According to ML-r2SCAN+rVV10, Ag₂K₃RbSb₂ [Pm, no. 6] has a bulk modulus K of 20.1 GPa.
At the ML-r2SCAN level, Al₃Cu₂AgZrSc₂ [P4/mmm, no. 123] shows a bulk modulus K of 106 GPa.
According to ML-r2SCAN, GaRh₂MgLa₄ [R-3m, no. 166] has a bulk modulus K of 60 GPa.
At the ML-r2SCAN level, Nb₃TiC₄ [Pm-3m, no. 221] shows a bulk modulus K of 305 GPa.
According to ML-r2SCAN+rVV10, Na2Al2Po3Se [I4/mcm] has a bulk modulus K of 25.7 GPa.
At the ML-r2SCAN level, Ba2V2Se2O11 [P21/m] shows a bulk modulus K of 46.7 GPa.
At the ML-r2SCAN+rVV10 level, Sn₆CuLu₃ [Cmmm, no. 65] shows a bulk modulus K of 74 GPa.
According to ML-r2SCAN, Cu₃Pd₂Ni₃ [P4mm, no. 99] has a bulk modulus K of 184 GPa.
According to ML-r2SCAN+rVV10, MnSb₄Se₇ [C2/m, no. 12] has a bulk modulus K of 33.8 GPa.
According to ML-r2SCAN, Ga₂Ca₂Si [C2/m, no. 12] has a bulk modulus K of 52 GPa.
According to ML-r2SCAN+U, V₃Ru₂AgO₁₂ [P-1, no. 2] has a bulk modulus K of 77 GPa.
According to ML-r2SCAN, Zn₄MgY₂ [C2/m, no. 12] has a bulk modulus K of 68 GPa.
According to ML-r2SCAN+rVV10, Ti₅Rb₈Cs₁₂O₂₀ [P2₁/c, no. 14] has a bulk modulus K of 31.6 GPa.
At the ML-r2SCAN level, Cd₂PdDy [Cmcm, no. 63] shows a bulk modulus K of 85 GPa.
At the ML-r2SCAN level, In₉MgYLa₃Ca₁₄ [P3, no. 143] shows a bulk modulus K of 32.7 GPa.
According to ML-r2SCAN, Co₅NbTi₆ [Pm, no. 6] has a bulk modulus K of 152 GPa.